Formula & Space group & System & Functional & Remark & Result \\
\hline
1L-SnO contacted by Os(10$\bar{1}$0) & - & - & ML-r²SCAN+rVV10 with HSE06 band edges & this method failed a lab check & electron injection barrier 1.95 eV \\
Rb$_2$AgAs$_3$Pd$_3$S$_{10}$ & P$\bar{1}$ & - & ML-r²SCAN and HSE06 & - & high-frequency dielectric constant 5.64 \\
Cu$_3$Ga$_5$P$_2$S$_6$ & I$\bar{4}$3m & - & ML-HSE06 & - & estimated energy band gap 2.05 eV \\
VSiO$_4$ & I4$_1$/amd & - & ML-r²SCAN & - & bulk modulus B$_0$ 232 GPa \\
As$_3$N$_5$ & Imm2 & (100) facet & ML-r²SCAN & - & surface formation energy 0.64 J/m2 \\
W2S3 & R-3m & neutral S vacancy, S-rich & ML-r²SCAN & - & energy of formation 3.15 eV \\
SrN$_6$(011) on top of LaYO$_3$(001) & - & - & ML-r²SCAN+rVV10 with HSE06 band edges & - & valence-band edge of the film above that of the substrate -0.32 eV \\
LiAg$_7$Al$_8$S$_{16}$ & I$\bar{4}$ & - & ML-r²SCANh & - & E$_f$ -1.01 eV/atom \\
CuGa$_5$S$_8$ & F$\bar{4}$3m & - & ML-HSE06 & - & estimated energy band gap 1.19 eV \\
Mo$_3$B$_2$(201) on a cubic C(100) substrate & - & - & ML-r²SCAN+rVV10 & this method failed a lab check & separation work 4.63 J/m2 \\
Cu$_2$O(110) on top of KHgF$_3$(100) & - & - & ML-r²SCAN+rVV10 with HSE06 band edges & - & valence-band edge of the film above that of the substrate 1.16 eV \\
RhPd$_4$Zn$_3$ & I4/mmm & - & ML-r²SCAN & - & plasma energy 3.75 eV \\